Approximate values from a learned model for known or invented materials

With ML-r²SCAN on a learned potential's paths, we obtain for nitrogen vacancy migration in trigonal Ta6CN2 [P-31m, No. 162] (path: the easiest) a migration barrier of 3.44 eV. Calculations on barium vacancy migration in tetragonal barium tin oxide Ba2SnO4 [I4/mmm, No. 139] (ion charge: 2, path: the easiest) with ML-r²SCAN on a learned potential's paths yield a migration barrier of 1.76 eV.